Estimates from a network trained on simulations for possibly hypothetical materials.

Zr2FeN (#63) by ML-r²SCAN -> K_0 161 GPa
MgVF6 (#12) by ML-r²SCAN+U -> estimated band gap 1.4 eV
C20H15NS (P21) by ML-r²SCAN+rVV10 -> formation energy from the elements 0.0 eV atom⁻¹
Ti2Co4Si3Ge4 (Fmmm) by ML-r²SCAN -> resistivity ρ at 300 K 53 μΩ cm
(1 0 0) BiTlW2O8 surface (#1) by ML-r²SCAN+U -> surface formation energy 0.4 J/m²
(0001) PbV2O6 surface (#162), from the bulk band edges by ML-r²SCAN -> ionisation energy 4.8 eV
Cs3AcSc2Te6 (#12) by ML-r²SCAN+rVV10 -> electron effective mass m* 0.7 mₑ
I4/mmm In(110) on P6/mmm YB2(10-11) by ML-r²SCAN+rVV10 (remark: this method failed a lab check) -> work of separation W_sep 1.7 J/m²
Sm(SeO3)Cl (#62) by ML-r²SCAN+U and HSE06 -> total (electronic + ionic) dielectric constant 8
Ge9Sn2Bi (P4/mmm) by ML-r²SCAN -> Drude plasma energy ħΩ_p 5.9 eV
Tl2WBr6 (#87) by ML-HSE06 -> estimated band gap 1.1 eV
(1 1 0) Be4Ti3Al5O16 surface (#12) by ML-r²SCAN -> surface formation energy 1.7 J/m²
Re in the Cu matrix (T = 800 K) by ML-r²SCAN -> GB segregation free energy -0.3 eV
SrB2O4 (#14) by ML-r²SCAN (remark: without LO-TO splitting) -> highest-frequency Γ mode without LO–TO splitting 1217 cm-1
Au2Se (P43212), (102) surface by ML-r²SCAN+rVV10 -> surface formation energy 0.5 J/m²
(10-11) BaW6N8 surface (#148) by ML-r²SCAN -> electron work function 3.0 eV